Neural-network predictions

When Sn4IrOs3O16 (space group #186) is calculated with ML-DFT-r2SCAN, the largest clamped film e31f is 0.155 C/m². We ran ML-r2SCAN+rVV10 on cubic Lu2Ti2O7(110)/rhombohedral BaSnF6(01-12) and found that its shortest distance across is 2.09 Å. We ran ML-r2SCAN+U shifted to the HSE06 gap on cobalt tetrafluoride (CoF4) (space group #166) and found that its refractive index at 589 nm (along c) is 1.81. We ran ML-r2SCAN+U and HSE06 on Mg2Cd3O8 (space group P63mc) and found that its refractive index is 1.91. When NbAu2 (space group #191) is calculated with ML-DFT-r2SCAN, the resistivity times mean free path along best axis is 7.8 ×10⁻¹⁶ Ω m². When Rb3VO3S (space group #161) is calculated with ML-r2SCAN shifted to the HSE06 gap, the Abbe number is 21.2. When Y2AuGa6 (space group #225) is calculated with ML-DFT-r2SCAN, the states at the Fermi level is 0.242 per eV per atom. When LiZr6NiRu6Se10 (space group #71) is calculated with ML-DFT-r2SCAN, the mean interband ε2 from 800 to 2500 nm is 13.7.